* trigonal La2O3(01-11)/AlAs(111)A heterojunction: ML-r2SCAN+rVV10 with HSE06 band edges valence band step from AlAs to La2O3 -2.95 eV
* RbZnF3 (space group Pm-3m): ML-hybrid DFT (HSE06) high-frequency dielectric constant ε_∞ 2.28
* SrAl4Sb2O12(110) (space group I4/m): ML-DFT (r2SCAN) IP 5.70 eV
* Si0.87Al0.13O1.178N0.505 glass: an ML model of a learned potential mass density ρ_m 2.57 g/cc
* NaLiTiNb3SnO10 (space group I4/mmm): ML-r2SCAN+rVV10 predicted band gap E_g 0.00 eV
* AgTaxNb1−xO3 (x = 0.5)/KTaxNb1−xO3 (x = 0.75) interface, pseudomorphic on SrTiO3(001): an ML model of a dielectric-dependent hybrid + SOC (remark: this method failed a lab check) conduction band step from AgTa0.5Nb0.5O3 to KTa0.75Nb0.25O3 0.01 eV
* Be21Fe7Co7Cu21Ni5 (space group Cmcm): ML-DFT (r2SCAN) G 89 GPa
* Be3Co2Si6Ni2Ru (space group P4/mmm): ML-DFT-PBEsol G 94 GPa
* Cr2Co7N (space group P-6m2): ML-DFT (r2SCAN) heat of formation 0.08 eV/atom
* Ba2ScAlO5 (space group Cm): ML-r2SCANh predicted band gap E_g 4.57 eV
* K2SrOsO6 (space group I4/m), (120) surface: ML-DFT (r2SCAN) surface formation energy 0.68 J/m^2
* Ca3SrNb2O9 (space group P-3m1): ML-hybrid DFT (HSE06) high-frequency dielectric constant ε_∞ 3.85